Approximate values from a learned model for materials that may not exist (not calculations).

| compound | symmetry | theory | valence-band spin splitting Δv [meV] |
|---|---|---|---|
| triclinic C₇H₉N₂O₄As | P1̄ | ML-r2SCAN with spin–orbit coupling | 0.00 |
| monoclinic Ba₅Lu₂SeO₁₃ | P2₁ | ML-r2SCAN with spin–orbit coupling | 0.30 |
| Ca2MgZnTe4 | P-1 | ML-r2SCAN with spin–orbit coupling | 0.00 |
| triclinic LiCsBaSe₂ | P1̄ | ML-r2SCAN with spin–orbit coupling | 0.00 |
| monoclinic Ca₂La₂MgZr₃S₁₂ | P2₁/c | ML-r2SCAN with spin–orbit coupling | 0.00 |
| monoclinic CaGa₂GeO₆ | C2/c | ML-r2SCAN with spin–orbit coupling | 0.00 |
| orthorhombic ZnAl₂SnO₆ | Pna2₁ | ML-r2SCAN with spin–orbit coupling | 0.04 |
| triclinic GaTaOS₃ | P1 | ML-r2SCAN with spin–orbit coupling | 1.86 |